P-3m1 MgAl2C2(0001) on F-43m GaAs(110), fit 2 by ML-r²SCAN+rVV10 (remark: this method failed a lab check) => work of separation per unit area 0.6 J m⁻²